The numbers that follow are not calculations or measurements: all are machine-learned estimates of what the specified method would give. Some random noise has been added.

Q: What is the surrogate r2SCAN meta-GGA minimum segregation energy (interface minus semiconductor interior, at the most favourable site) for the Rh/Si(111) interface with the C_Si substitutional defect (remark: an idealized interface)? A: -0.08 eV.
What does surrogate r2SCAN meta-GGA give for the dopant segregation energy (positive if the dopant prefers the semiconductor interior to every interface site) of the ScNi<sub>5</sub>/SiGe(110) heterointerface hosting a single Al interstitial (remark: an idealized interface)? -2.51 eV.
Density functional theory with surrogate r2SCAN meta-GGA puts the segregation energy (negative when the best interface site is more stable than a site inside the semiconductor) for the NbNi<sub>3</sub> (relaxed from COD 1522733)/Si(111) interface with Al substituting for Si (remark: an idealized interface) at about -1.1 eV.
At the surrogate r2SCAN meta-GGA level, the segregation energy per dopant atom for the NiAl/Si(110) heterointerface hosting Sn at a site normally held by Si (remark: an idealized interface) is -0.3 eV.
In the case of the Sn_Si substitutional defect at the plane of contact between TaGe<sub>2</sub> (CrSi2 type) and Si(100) (remark: an idealized interface), the dopant segregation energy (best interface site relative to the semiconductor interior, negative if the interface is preferred) from surrogate r2SCAN meta-GGA is about -0.9 eV.
In the surrogate r2SCAN meta-GGA description of one Se atom in place of a host Ge atom sitting between the Al film and the Ge(100) surface (remark: an idealized interface), the bulk-to-interface transfer energy (dopant energy at the best interface site minus that in the semiconductor) is -2.4 eV.
This section concerns an interface between alpha-FeSi<sub>2</sub> and Si(100) containing an interstitial Mo atom (remark: an idealized interface), whose segregation energy per dopant atom in surrogate r2SCAN meta-GGA is -2.1 eV.
